Estimates, from a fitted model

YbGaO₃ is associated with an ML-estimated atomic volume Ω of 11.3 Å^3.

H₃B₆ClO₁₀ is associated with an ML-estimated atomic volume Ω of 10.2 Å^3.

Mo₉As₇Pd (#174) is associated with an ML-estimated atomic volume Ω of 16.2 Å^3.

Y4LuBr6 is associated with an ML-estimated atomic volume Ω of 29 Å^3.

C₁₂H₁₀F₄Zr is associated with an ML-estimated atomic volume Ω of 11.0 Å^3.

K₃NbSe₄ (#62) is associated with an ML-estimated atomic volume Ω of 33 Å^3.

KPPbO₄ is associated with an ML-estimated atomic volume Ω of 16.2 Å^3.

Fe₀.₉₅S₀.₂₅Se₀.₇₅ is associated with an ML-estimated atomic volume Ω of 18.2 Å^3.

Cd₂Ga₆N₅H₄Cl₃ is associated with an ML-estimated atomic volume Ω of 15.2 Å^3.

LaScGa is associated with an ML-estimated atomic volume Ω of 26 Å^3.

NbLi₇S₆ is associated with an ML-estimated atomic volume Ω of 17.4 Å^3.

CdGaBr₅ is associated with an ML-estimated atomic volume Ω of 32 Å^3.